compound	space group	case	theory	remark	result
HgAuTe2	No. 14	-	ML-r2SCAN+rVV10	-	predicted VBM–CBM gap 0.0 eV
MoS2	P63/mmc	Ta on Mo's site	ML-r2SCAN	further charges may be stable	trap level Et − Ev (0/-1) 0.1 eV
ScNiGa	No. 189	-	ML-LDA	-	predicted VBM–CBM gap 0.0 eV
Sc6Al13In2Pt16Au3	No. 8	-	ML-r2SCAN	-	free-carrier plasma frequency 3.4 eV
ordered KSi1.5Ge2.5O4	No. 51	-	ML-r2SCANh	-	predicted VBM–CBM gap 1.9 eV
melt-quenched amorphous Si0.78Al0.22O1.49N0.26	-	-	ML-r2SCAN+rVV10	a learned potential made the glass	formation energy E_f -2.7 eV/atom
melt-quenched amorphous Ga46As30S24	-	-	an ML model of a learned potential	-	ρ_mass 4.3 g/cm³
Sr (111)/V2C (110)	-	-	ML-r2SCAN+rVV10	this method failed a lab check	interface separation energy 2.0 J/m^2
melt-quenched amorphous Te53Se24Sb23	-	-	ML-r2SCAN+rVV10	a learned potential made the glass	mass density ρm 5.6 g/cm³
melt-quenched amorphous SnO2–ZnO–BaO (69 mol% SnO2, 19 mol% ZnO, 12 mol% BaO)	-	-	ML-r2SCAN	a learned potential made the glass	static dielectric constant 14
HfHTeCl	No. 160	-	ML-r2SCAN+rVV10	-	me* 0.7 m0
amorphous Mo58Fe33Ge9 oxide	-	-	ML-r2SCAN+rVV10	a learned potential made the glass	Young's modulus of elasticity 48 GPa
SnS2O6H2	No. 14	-	ML-r2SCAN+rVV10	-	hole effective mass 2.8 m0
In5ZnSi2	No. 140	-	ML-r2SCAN	-	bulk modulus B 51 GPa
Li2ScZn	No. 216	-	ML-r2SCAN	-	predicted VBM–CBM gap 0.0 eV
Ta3MoNi8Ga4	No. 221	-	ML-r2SCAN	-	bulk modulus B 214 GPa